Surrogate-model predictions (not simulated directly):

LaPt5 on top of indium arsenide (110); ML-r²SCAN; energy per unit interface area: 0.38 J/m²